ML-r2SCAN predicts that a dilute Nb impurity in hexagonal Al (P6_3/mmc, #194) has a solution enthalpy referenced to the pure solute element of -1.04 eV.